Estimated by a model fitted to DFT

Substitutional Sb on the Al sublattice next to interstitial Cr in sapphire (Al2O3) was studied in estimated HSE06 (remark: shallow levels aren't counted), where its transition level below conduction band (0/-1) equals 1.4 eV.

Within estimated HSE06, the nearest-neighbour pair of N occupying one O site and one Cu atom in an interstitial position in α-quartz SiO2 (remark: shallow levels aren't counted) is found to have a transition level below conduction band (+1/0) of 4.72 eV.